{"formula": "BiI3", "sg": "P-31m", "case": "W_Bi defect", "xc": "ML-r2SCAN+rVV10 with HSE06 band edges", "remark": "further charges may be stable", "(0/+1) donor level above the valence band [eV]": 1.27}
{"formula": "CsNaHfTe3", "sg": "Cmcm", "case": "Nb on Hf's site", "xc": "ML-r2SCAN with HSE06 band edges", "remark": "further charges may be stable", "(0/+1) donor level above the valence band [eV]": 0.43}
{"formula": "Ga3AlO6", "sg": "P-1", "case": "Si on Ga's site", "xc": "ML-r2SCAN with HSE06 band edges", "remark": "further charges may be stable", "(0/+1) donor level above the valence band [eV]": 4.65}
{"formula": "TeS2", "sg": "R-3m", "case": "H_i defect", "xc": "ML-r2SCAN+rVV10 with HSE06 band edges", "remark": "further charges may be stable", "(0/+1) donor level above the valence band [eV]": 0.85}
{"formula": "BaV4O9", "sg": "P2/c", "case": "C_O defect", "xc": "ML-HSE06 hybrid DFT", "remark": "further charges may be stable", "(0/+1) donor level above the valence band [eV]": 1.40}
{"formula": "AgAuO2", "sg": "P2_1/c", "case": "Co_Ag defect", "xc": "ML-DD-RSH-CAM", "remark": "further charges may be stable", "(0/+1) donor level above the valence band [eV]": 1.93}
{"formula": "NbOAs", "sg": "P21/c", "case": "interstitial H", "xc": "ML-HSE06 hybrid DFT", "remark": "further charges may be stable", "(0/+1) donor level above the valence band [eV]": 0.73}
{"formula": "Mg6Se5S", "sg": "C2/m", "case": "F on Se's site", "xc": "ML-HSE06 hybrid DFT", "remark": "further charges may be stable", "(0/+1) donor level above the valence band [eV]": 2.79}
{"formula": "Cs5K3Hf3ZnO11", "sg": "Cmcm", "case": "V_O defect", "xc": "ML-r2SCAN with HSE06 band edges", "remark": "further charges may be stable", "(0/+1) donor level above the valence band [eV]": 3.08}
{"formula": "RhF3", "sg": "R-3c", "case": "Na_i defect", "xc": "ML-HSE06 hybrid DFT", "remark": "further charges may be stable", "(0/+1) donor level above the valence band [eV]": 2.52}
{"formula": "Sc2O3", "sg": "C2/m", "case": "H_i defect", "xc": "ML-r2SCAN with HSE06 band edges", "remark": "further charges may be stable", "(0/+1) donor level above the valence band [eV]": 3.96}
{"formula": "MgGeO3", "sg": "C2/c", "case": "Sc_Mg defect", "xc": "ML-r2SCAN with HSE06 band edges", "remark": "further charges may be stable", "(0/+1) donor level above the valence band [eV]": 4.42}
{"formula": "SrP2", "sg": "P2_1/c", "case": "S_P defect", "xc": "ML-HSE06 hybrid DFT", "remark": "further charges may be stable", "(0/+1) donor level above the valence band [eV]": 0.69}
{"formula": "Ca2SiO4", "sg": "R-3", "case": "N_O defect", "xc": "ML-r2SCAN with HSE06 band edges", "remark": "further charges may be stable", "(0/+1) donor level above the valence band [eV]": 1.20}
{"formula": "Mg2HfO4", "sg": "C2/m", "case": "F on O's site", "xc": "ML-r2SCAN with HSE06 band edges", "remark": "further charges may be stable", "(0/+1) donor level above the valence band [eV]": 4.94}
{"formula": "AuAsO4", "sg": "C2/c", "case": "I_O defect", "xc": "ML-r2SCAN with HSE06 band edges", "remark": "further charges may be stable", "(0/+1) donor level above the valence band [eV]": 2.27}